The numbers that follow are not calculations or measurements: all are machine-learned estimates of what the specified method would give. Some random noise has been added.

With exchange and correlation described by estimated HSE06, the E_bind (energy released on pairing) for neutral pair from neutral constituents for a sulfur–strontium defect pair (S(i)–Sr(Hf)) in m-HfO2 is 2.52 eV.
System: Sn(100) bonded to B-terminated aluminium diboride-structured ZrB2(0001) with a sheet density of 2.7e14 Zr atoms per cm² in between (remark: this method has passed no lab check, and failed one on pairs that react); functional: estimated r²SCAN+rVV10; work of separation (relaxed, with the impurity staying on whichever surface gives the lower energy): 2.58 J/m2.
Within estimated HSE06, the pair binding energy for neutral defects (> 0 is attractive) for Be_Ge–Mg_Si in zincblende SiGe (F-43m, no. 216, chemically ordered alloy) comes to 0.85 eV.
The table lists the estimated HSE06 binding energy (positive if they attract) (between neutral defects) for the complex formed by a substitutional Zr impurity at the Si site and a vanadium interstitial defect in zincblende Si0.5Ge0.5 (F-43m, #216, alloy in an ordered configuration) as about 1.0 eV.
At the estimated HSE06 level, the binding energy (positive if they attract) (between neutral defects) for the La_{Si}-Ni_{Si} complex in diamond cubic silicon (No. 227) is about 2.4 eV.
Turning to a vacancy decorated with two Be and two Sn on adjacent substitutional sites in diamond-cubic germanium, the estimated HSE06 total association energy (energy released when the vacancy and all dopants come together, all species neutral) amounts to 2.6 eV.
With exchange and correlation described by estimated r²SCAN, the interfacial dopant segregation energy for the Fe interstitial at the buried interface of Hf (hcp)-covered Si(001) (remark: an idealized interface) is -3.2 eV.
Estimated r²SCAN best-site segregation energy for S on the Si sublattice at the junction of NiGa and SiGe(001) (remark: an idealized interface): about -1.76 eV.
For the Fe_i-H_i complex in zinc-blende Si0.5Ge0.5 (ordered alloy), the binding energy (positive if they attract) (between neutral defects) expected from estimated HSE06 is about 1.57 eV.
The predicted binding energy (positive if they attract) (between neutral defects) for Cu on Ge's site next to W on Ge's site in diamond-cubic Ge (Fd-3m), using estimated HSE06, is 0.17 eV.
If you need the binding energy (positive if they attract) (between neutral defects) for the N-Zr pair (NGe–ZrGe) in zinc blende SiGe (ordered arrangement of the alloy atoms), estimated HSE06 gives 2.4 eV.
With the estimated r²SCAN functional, the solute segregation energy (energy with the dopant at its preferred interface site less that with it in the semiconductor) for interstitial Li at an interface site in the Al/Si(111) stack (remark: an idealized interface) works out to -0.57 eV.
